Estimates, from a fitted model

Columns: ML-estimated elastic stiffness c_44 [gigapascals]; ML-estimated ΔH_f [eV/atom]; ML-estimated thermal conductivity [W/(m K)]; ML-estimated volume per atom [Å³]; ML-estimated bulk modulus [GPa]
TmP: 50, -1.74, 10, 22, 100
AgRhS2: 12, -0.40, 2.9, 18.3, 90
In0.8Co6.32V0.176W0.704: 120, 0.03, 13, 12.3, 190
TlTmTe2: 25, -1.12, 1.0, 33, 33
CsRbCl2: 5.6, -2.27, 0.9, 36, 17
Tl2S3: 11, -0.24, 0.74, 26, 24
ZnH2: 14, 0.04, 5.0, 11.1, 23
YNi2B2Pt: 80, -0.60, 21, 12.2, 190
Zn3Ge: 22, 0.00, 49, 16.6, 72
SmGa3 (Pm-3m, cubic): 42, -0.58, 33, 20, 70
GaCu3C2: 29, 0.35, 7.3, 12.5, 100
NbCs: 3.2, 0.29, 8, 44, 13
BiPd2Pt (Fm-3m, cubic): 42, -0.28, 15, 16.7, 160